Surrogate-model predictions for real and hypothetical materials (not calculations).

Within ML-r2SCAN meta-GGA, Sr2MgRhO6 [No. 87] (at 300 K) is found to have a κ_L (isotopically pure) of 2.58 W/m-K.
Within ML-r2SCAN meta-GGA, a dilute Ru solute in Ge [Fm-3m] is found to have a ΔH_sol (elemental solute reference) of 0.54 eV.
InAs0.5625P0.4375/InAs0.9375Sb0.0625 on In0.875Al0.125P(001) was studied in ML-HSE06 + SOC (remark: this method failed a lab check), where its conduction band step from the first layer to the second layer equals -0.21 eV.
Ba2Sr4LaY2Ag12 [No. 71] was studied in ML-r2SCAN meta-GGA, where its heat of formation equals -0.24 eV per atom.
Within ML-r2SCAN meta-GGA, the In–Sr antisite pair in Sr3In11 [No. 71] (charge: 0) is found to have a swap energy ΔE_swap for two nearby atoms of 1.26 eV.
MgCl2 (0001) deposited on Gd2O3 (110) was studied in ML-r²SCAN+rVV10 (remark: this method failed a lab check), where its ideal work of separation (W_sep) equals 0.26 J/m2.
Within ML-r²SCAN+rVV10 with HSE06 band edges, PdCu3 (100)/SrTiO3 (100) (remark: this method failed a lab check) is found to have a Schottky barrier height for electrons of 0.33 eV.
The (100) surface plane of MgInSi [No. 14] was studied in ML-BEEF-vdW, on RPBE's structures, where its BEEF-vdW hydrogen adsorption energy E_ads equals 0.11 eV.
Within ML-r2SCAN meta-GGA, Ga7GeTcSi7O28 [No. 1] is found to have a bulk modulus B_0 of 125 GPa.
Within an ML model of a dielectric-dependent hybrid + SOC, the YScO3–SrSnO3 heterointerface on PbSn0.75Ti0.25O3(001) (remark: this method failed a lab check) is found to have a conduction band step from the first layer to the second layer of -2.97 eV.
Within ML-r2SCAN meta-GGA, the (10-10) surface of BaSi2 [P-3m1] is found to have a work function of 2.29 eV.
Within ML-r2SCAN meta-GGA, GaMnCo2 [No. 123] is found to have an unscreened plasma frequency of 3.59 eV.
Within ML-HSE06 + SOC, In0.25Al0.75N/Mg0.25Cd0.25Zn0.5O on GaN(10−10) (remark: this method failed a lab check) is found to have a valence band step from the second layer to the first layer of -0.13 eV.
Co3InO6 [No. 146] was studied in ML-r²SCAN+U, where its G-modulus equals 112 GPa.
Within an ML model of a learned potential, amorphous Y56La22Si15Ti7 oxide is found to have a ρ of 4.97 g/cm³.
amorphous Hf41As13Y46 was studied in ML-r²SCAN+rVV10 (remark: a learned potential made the glass), where its ρ equals 8.01 g/cm³.